ML-r²SCAN+rVV10 with HSE06 band edges predicts that α-In₂Se₃ monolayer (octahedral In down) in contact with TiN(100) (remark: this method failed a lab check) has an electron barrier of -0.6 eV.
ML-r²SCAN+rVV10 with HSE06 band edges gives HfSe₂ monolayer in contact with Sn(101) (remark: this method failed a lab check) an electron barrier of 0.2 eV.
ML-r²SCAN+rVV10 with HSE06 band edges predicts that monolayer WS2 on VS2 (remark: this method failed a lab check) has an electron barrier of 1.7 eV.
ML-r²SCAN+rVV10 with HSE06 band edges gives PdSe₂ monolayer in contact with Ru(101̄0) (remark: this method failed a lab check) an electron barrier of 1.2 eV.
ML-r²SCAN+rVV10 with HSE06 band edges predicts that InSe monolayer in contact with Ca₂N (remark: this method failed a lab check) has an electron barrier of 0.4 eV.
ML-r²SCAN+rVV10 with HSE06 band edges gives BiOI monolayer in contact with NiAl(110) (remark: this method failed a lab check) an electron barrier of -0.2 eV.
ML-r²SCAN+rVV10 with HSE06 band edges predicts that monolayer MoS2 on Ta2Se (remark: this method failed a lab check) has an electron barrier of 0.1 eV.
ML-r²SCAN+rVV10 with HSE06 band edges gives BiOI monolayer in contact with 1T-TaSe₂ (remark: this method failed a lab check) an electron barrier of 0.2 eV.
ML-r²SCAN+rVV10 with HSE06 band edges predicts that PtTe₂ monolayer in contact with graphite (remark: this method failed a lab check) has an electron barrier of 0.6 eV.
ML-r²SCAN+rVV10 with HSE06 band edges gives α-In₂Se₃ monolayer (octahedral In down) in contact with WSi₂(110) (remark: this method failed a lab check) an electron barrier of -0.5 eV.
ML-r²SCAN+rVV10 with HSE06 band edges predicts that GeS monolayer in contact with Mg(101̄0) (remark: this method failed a lab check) has an electron barrier of 0.6 eV.
ML-r²SCAN+rVV10 with HSE06 band edges gives Bi₂Se₃ monolayer in contact with Cu(111) (remark: this method failed a lab check) an electron barrier of -0.9 eV.